ML estimates for real and hypothetical materials

Hf2Mn3Al (P63/mmc) by ML-DFT (r2SCAN) => estimated band gap Eg 0.00 eV